Formula & Symmetry & Method & G-modulus [GPa] \\
\hline
Ba$_7$SrIn$_2$Cu$_2$Pt$_4$ & P-6m2 & ML-r²SCAN+rVV10 & 8 \\
LaTh$_3$Pd$_7$Au intermetallic & Cmmm & ML-r2SCAN & 34 \\